Estimates, from a fitted model

Columns: ML-estimated band gap energy [eV]; ML-estimated coefficient of linear thermal expansion [10⁻⁶/K]; ML-estimated highest optical phonon frequency [cm-1]
RbMgVO4 (Cmcm) | 3.54 16.7 931
SrNd₂Se₃.₂Te₀.₈ | 1.96 12.5 197
NbAgN₂ | 1.52 6.6 753
Cs2Dy0.95Sc0.05Cu3Te4 | 1.32 22.2 204
Al₀.₀₁Ga₀.₉₉As | 1.44 6.1 304
In₀.₀₄Ga₀.₉₆N (F-43m) | 3.03 3.9 673
Na1.8K2.2PdP2S8 (P-1) | 2.02 28.1 605
Cs₆Hg₃I₂₄Y₄ | 2.59 29.3 181
ZnInAgS3 | 2.25 6.4 360
Si₀.₉₅Rh₀.₀₅C (R3m) | 2.23 2.6 914
SrP₄O₁₁ | 7.54 15.7 1297
Br4.66Cl1.34Cs2Sn (Fm-3m) | 3.31 40.4 255
K2Si(AuTe2)2 (P-1) | 1.53 28.6 375
Al₉Fe₂Ag₉Ge₃Se₂₆ | 1.76 8.4 389
GdGeNO₂ | 3.99 6.7 858
K₅Er₃CdSiS₁₀ | 3.21 19.0 458